Estimated by a model fitted to DFT

According to ML-estimated r2SCAN+rVV10, orthorhombic SnS(100) covered by hexagonal WN(10-10) (remark: this method failed a lab check: work of separation) has a work per unit area to separate the interface into two free surfaces of 0.6 J/m2.
At the ML-estimated r2SCAN+rVV10 level, perovskite GdScO3(100) covered by trigonal Ta2C(0001) (remark: this method failed a lab check: work of separation) shows a work per unit area to separate the interface into two free surfaces of 2.47 J/m2.
According to ML-estimated r2SCAN+rVV10, spinel Mg2GeO4(111) covered by tetragonal AgGaS2(103) has a work per unit area to separate the interface into two free surfaces of 1.59 J/m2.
At the ML-estimated r2SCAN+rVV10 level, tetragonal Hf5Te4(110) covered by cubic Nb3Pt(110) shows a work per unit area to separate the interface into two free surfaces of 2.35 J/m2.
According to ML-estimated r2SCAN+rVV10, R-3m PtCoO2(0001) on Cmcm Hf3AlN(001) has a work per unit area to separate the interface into two free surfaces of 6.28 J/m2.
At the ML-estimated r2SCAN+rVV10 level, antiperovskite Ti3InN(111) covered by fcc Rh(111) shows a work per unit area to separate the interface into two free surfaces of 5.38 J/m2.
According to ML-estimated r2SCAN+rVV10, Y(0001)/MoN-terminated MoN(11−20) (remark: this method has passed no lab check, and failed one on pairs that react) has a reversible work per unit area to separate the interface into two free surfaces of 3.5 J/m2.
At the ML-estimated r2SCAN+rVV10 level, Fm-3m Al(110) on P42/mnm CoGa3(111) shows a work per unit area to separate the interface into two free surfaces of 2.11 J/m2.
At the ML-estimated r2SCAN+rVV10 level, trigonal CaMg2As2(10-11) covered by trigonal Ti3O(10-11) (remark: this method failed a lab check: work of separation) shows a work per unit area to separate the interface into two free surfaces of 1.77 J/m2.
According to ML-estimated r2SCAN+rVV10, fcc Rh(110) covered by orthorhombic Ag3Sn(001) has a work per unit area to separate the interface into two free surfaces of 3.22 J/m2.
At the ML-estimated r2SCAN+rVV10 level, AuCu3-type TmIn3(110) covered by hexagonal Sm(0001) shows a work per unit area to separate the interface into two free surfaces of 2.27 J/m2.
According to ML-estimated r2SCAN+rVV10, cubic ZnSe(110) covered by tetragonal Ba3In2O6(001) has a work per unit area to separate the interface into two free surfaces of 0.49 J/m2.